Rough figures, taken from calculations and perturbed at random

We ran approximate HSE06 on Be_Zn–V_Zn pair, q = -2 in ZnSe (zinc-blende) and found that its migration barrier (in all three dimensions) is 1.24 eV.

We ran approximate HSE06 on Cl on the C sublattice adjacent to the Si_C substitutional defect in 4H-SiC (P63mc) and found that its binding energy of the complex formed via Cl_C(+2) + Si_C(0) → Cl_C–Si_C(+2) is 0.2 eV.